Machine-learning estimates, not calculations

Compound & Symmetry & Case & Functional & Remark & Result \\
\hline
4H-SiC & - & complex formed by interstitial potassium and interstitial nitrogen & surrogate HSE06 & - & pair binding energy (energy released on pairing) for neutral pair from neutral constituents 2.42 eV \\
HfO$_{2}$ & Pca2$_{1}$ & complex formed by fluorine on the oxygen site and selenium on the oxygen site & ML-estimated HSE06 & - & pair binding energy (energy released on pairing) for (F$_{O}$–Se$_{O}$) (q = +5) from F$_{O}$ (q = +1) + Se$_{O}$ (q = +4) -0.44 eV \\
monoclinic ZrO2 & P21/c & Ti on Zr's site next to interstitial N & ML-estimated HSE06 & shallow levels aren't counted & E(3-/2-) - E$_{VBM}$ 4.19 eV \\